Surrogate-model predictions

surrogate r2SCAN+rVV10 gives a Ho(0001)/WS$_2$(0001) junction (remark: this method failed a lab check: work of separation) a work of separation of 1.51 J/m2.
surrogate r2SCAN+rVV10 gives a Pt(100)/KI(110) junction (remark: this method failed a lab check: work of separation) a work of separation of 0.9 J/m2.
surrogate r2SCAN+rVV10 gives a NbAs$_2$(10$\bar{1}$)/YCu$_5$(0001) junction a work of separation of 2.48 J/m2.
surrogate r2SCAN+rVV10 predicts that a Ca(111)/Li(100) junction has a work of separation of 0.87 J/m2.
surrogate r2SCAN+rVV10 predicts that an In(110)/NiB(111) junction has a work of separation of 1.56 J/m2.
surrogate r2SCAN+rVV10 gives a LaSn$_3$(100)/AgCl(100) junction (remark: this method failed a lab check: work of separation) a work of separation of 1.13 J/m2.
surrogate r2SCAN+rVV10 gives a Pb(100)/NbIr$_3$(100) junction a work of separation of 3.05 J/m2.
surrogate r2SCAN+rVV10 predicts that F-43m BP(111)B on Pmc21 AlInN2(010) [wurtzite (10-10)] has a work of separation of 2.91 J/m2.
surrogate r2SCAN+rVV10 predicts that an InTe(111)/SrWO$_4$(001) junction (remark: this method failed a lab check: work of separation) has a work of separation of 0.37 J/m2.
surrogate r2SCAN+rVV10 gives the Pd(001)/LiGaO$_2$(010) (β-NaFeO2 structure) interface (remark: this method failed a lab check: a work of adhesion's change between two substrates) a work of separation of 1.49 J/m2.
surrogate r2SCAN+rVV10 gives a Sc$_2$Te$_3$(001)/NaYS$_2$(10$\bar{1}$4) junction a work of separation of 0.48 J/m2.
surrogate r2SCAN+rVV10 gives a Ca$_2$Sn(001)/4H SiC(11$\bar{2}$0) junction a work of separation of 1.62 J/m2.
surrogate r2SCAN+rVV10 predicts that a CuAu$_3$(110)/TmIn$_3$(110) junction has a work of separation of 2.8 J/m2.
surrogate r2SCAN+rVV10 gives a TaN(10$\bar{1}$1) [P$\bar{6}$2m]/YbHg(110) junction a work of separation of 2.4 J/m2.
surrogate r2SCAN+rVV10 gives Fm-3m K2S(111) on R-3m MgAl2Se4(0001) a work of separation of 0.17 J/m2.
surrogate r2SCAN+rVV10 predicts that a ZnTe(110)/GeSb$_2$Te$_4$(0001) junction has a work of separation of 0.2 J/m2.